# Neural-network predictions for materials that may not exist (not calculations)

Crystal  Theory  n-SBH [eV]
Ir(001) bonded to GaPO4(01−12)  ML-r²SCAN+rVV10 with HSE06 band edges  2.8
Ni(001) on BaWO4(101) (scheelite structure)  ML-r²SCAN+rVV10 with HSE06 band edges  2.2
AgMg(110) on KMgF3(110) (cubic perovskite structure)  ML-r²SCAN+rVV10 with HSE06 band edges  2.6
Au(001) bonded to Bi2O3(−101)  ML-r²SCAN+rVV10 with HSE06 band edges  1.9
Co(0001) on CdF2(111) (fluorite structure)  ML-r²SCAN+rVV10 with HSE06 band edges  0.5
Re(0001) on BaWO4(101) (scheelite structure)  ML-r²SCAN+rVV10 with HSE06 band edges  2.1
La(111) bonded to BeAl2O4(100)  ML-r²SCAN+rVV10 with HSE06 band edges  3.9
RuAl(110) bonded to ZrSiO4(101)  ML-r²SCAN+rVV10 with HSE06 band edges  2.8
CuPd(110) bonded to β-gallia-type Al2O3(100)  ML-r²SCAN+rVV10 with HSE06 band edges  3.0
Ru(0001) on BP(110) (zinc blende structure)  ML-r²SCAN+rVV10 with HSE06 band edges  1.4
Au(001) bonded to KCl(110)  ML-r²SCAN+rVV10 with HSE06 band edges  3.4
Pb(001) bonded to PbWO4(001)  ML-r²SCAN+rVV10 with HSE06 band edges  1.0